At the ML-r2SCAN shifted to the HSE06 gap level, Ra$_{2}$CePdO$_{6}$ [P-1] shows an ideal solar cell efficiency η (thickness L = 0.5 μm, direct absorption) of 3.2 %.